Neither calculated nor measured, every value below is a machine-learned model's estimate of what the named method would find. Some random noise has been added.

Checked the ML-estimated r2SCAN minimum segregation energy (interface minus semiconductor interior, at the most favourable site) for an interstitial Cr atom at an interface site in the VSi2 (CrSi2 type)/Ge(111) stack (remark: an idealized interface) and got -3.33 eV.
If ML-estimated r2SCAN is used for the NbGe2/Ge(110) interface with a single Pt interstitial (remark: an idealized interface), the resulting interfacial dopant segregation energy is about -2.24 eV.
The ML-estimated r2SCAN dopant segregation energy (best interface site relative to the semiconductor interior, negative if the interface is preferred) for a single H interstitial at the interface of Si(111) with an overlayer of Zr5Ge3 (Mn5Si3 type) (remark: an idealized interface) is -1.5 eV.
As for the La/Si(111) interface with B occupying one Si site (remark: an idealized interface), the solute segregation energy (energy with the dopant at its preferred interface site less that with it in the semiconductor) with ML-estimated r2SCAN comes out at -1.2 eV.
Property: segregation energy (dopant energy at the best interface site minus that inside the semiconductor); system: one Nb atom in an interstitial position at the interface between YGe and Si(111) (remark: an idealized interface); ML-estimated r2SCAN value: -1.41 eV.
In this work, the minimum segregation energy (interface minus semiconductor interior, at the most favourable site) for TaGe2 on Ge(110) with substitutional Sn at the interface (remark: an idealized interface) at the ML-estimated r2SCAN level is -0.4 eV.
The ML-estimated r2SCAN functional places the energy of segregation (dopant at the optimal interface site minus dopant in the semiconductor) for an extra Mn atom between lattice sites at the boundary between SiGe(001) and a film of LaSi2 (ThSi2 type) (remark: an idealized interface) at -1.4 eV.
ML-estimated r2SCAN segregation energy (final minus initial energy as the dopant leaves the semiconductor interior for the best interface site) for the Au_i defect at the buried interface of Nb3Ge-covered SiGe(110) (remark: an idealized interface): -3.1 eV.
